Q: What does ML-hybrid DFT (HSE06) give for CoCs16Si7S32 (space group C2/m)?
A: The estimated bandgap is 2.1 eV.

Q: What does ML-hybrid DFT (HSE06) give for Be2AlGaS5 (space group I41/amd)?
A: The estimated bandgap is 2.9 eV.

Task: estimate the ML-hybrid DFT (HSE06) result for InAs2Au3Se6 (space group P-1).
Answer: estimated bandgap 1.4 eV

Q: What does ML-GW (G0W0@r2SCAN) give for BeSnP2 (space group I-42d)?
A: The estimated bandgap is 1.8 eV.

Task: estimate the ML-hybrid DFT (HSE06) result for HgInON (space group Pca21).
Answer: estimated bandgap 0.6 eV

Task: estimate the ML-hybrid DFT (HSE06) result for V3B7O13I (space group F-43c).
Answer: estimated bandgap 3.4 eV

Task: estimate the ML-DD-r2SCANH with spin-orbit coupling result for Na3LuY2(P2S6)3 (space group P-1).
Answer: estimated bandgap 4.3 eV

Q: What does ML-DD-r2SCANH with spin-orbit coupling give for CsYSe2O8 (space group P-3)?
A: The estimated bandgap is 8.9 eV.

Q: What does ML-hybrid DFT (HSE06) give for CuCd2(PO4)2 (space group P-1)?
A: The estimated bandgap is 4.0 eV.

Q: What does ML-hybrid DFT (HSE06) give for C8H7NdO9 (space group P-1) (remark: 4f levels left out)?
A: The estimated bandgap is 4.9 eV.

Task: estimate the ML-hybrid DFT (HSE06) result for Al2ZnGeN4 (space group I-4).
Answer: estimated bandgap 4.2 eV

Task: estimate the ML-hybrid DFT (HSE06) result for NbGdSiN4 (space group Fddd).
Answer: estimated bandgap 2.2 eV

Q: What does ML-hybrid DFT (HSE06) give for Pt3CaS4 (space group Pm-3n)?
A: The estimated bandgap is 0.1 eV.

Q: What does ML-hybrid DFT (HSE06) give for ScAgBaS3 (space group Cmcm)?
A: The estimated bandgap is 2.1 eV.

Task: estimate the ML-HSEsol result for In2GaCu (space group I-42d).
Answer: estimated bandgap 0.0 eV

Q: What does ML-hybrid DFT (HSE06) give for Pd3Fe3Se4O8 (space group C2/m)?
A: The estimated bandgap is 0.0 eV.

Q: What does ML-hybrid DFT (HSE06) give for U3Ce2O10 (space group P-1)?
A: The estimated bandgap is 0.3 eV.

Task: estimate the ML-hybrid DFT (HSE06) result for NiMgSiO4 (space group Imma).
Answer: estimated bandgap 5.1 eV

Task: estimate the ML-HSEsol result for VIn3O7 (space group R3m).
Answer: estimated bandgap 4.2 eV

Q: What does ML-hybrid DFT (HSE06) give for C11H9FSb2O3 (space group P-1)?
A: The estimated bandgap is 3.8 eV.

Task: estimate the ML-hybrid DFT (HSE06) result for HgGa2Te2S2 (space group P1).
Answer: estimated bandgap 1.9 eV

Q: What does ML-hybrid DFT (HSE06) give for CaI2F2 (space group Cmmm)?
A: The estimated bandgap is 0.5 eV.

Task: estimate the ML-QSGW result for CdBe2Pa4Te3S10 (space group P-1).
Answer: estimated bandgap 1.8 eV

Task: estimate the ML-hybrid DFT (HSE06) result for Na3CsS10 (space group P21/c).
Answer: estimated bandgap 2.8 eV